Estimated by a model fitted to DFT

ML-predicted r2SCAN+rVV10 gives cubic HfPdSn (100) covered by bcc Ta (110) (remark: this method failed a lab check: work of separation) a work of separation of 3.08 J m⁻².
ML-predicted r2SCAN+rVV10 predicts that cubic ScPt (111) covered by hexagonal Mo2GaC (0001) has a work of separation of 3.83 J m⁻².
ML-predicted r2SCAN+rVV10 predicts that P4/nmm SrHCl(001) on P63/mmc WSe2(0001) has a work of separation of 0.16 J m⁻².
ML-predicted r2SCAN+rVV10 predicts that cubic FeS2 (100) covered by tetragonal MnPd (101) (remark: this method failed a lab check: work of separation) has a work of separation of 1.92 J m⁻².